# ML estimates for known or invented materials

the Cmcm Sr3Sn2O7(001)/Ia-3 In2O3(100) heterojunction was studied in ML-r2SCAN+rVV10 with HSE06 band edges, where its valence band offset of Sr3Sn2O7 with respect to In2O3 equals 0.0 eV. Within ML-r2SCAN+rVV10, cubic K8SnSb4 [Fd-3m, no. 227] is found to have a bulk modulus B of 16 GPa.